Machine-learning estimates, not calculations

m-hafnium oxide, Te_{O}–Li_{Hf} center / ML-predicted HSE06 / pair binding energy (Fermi energy at the conduction band edge, energy cost of separating the pair): 1.23 eV
beta-silicon carbide, Cr_{i}–N_{C} center / ML-estimated HSE06 / pair binding energy (neutral defects, energy cost of separating the pair): 0.46 eV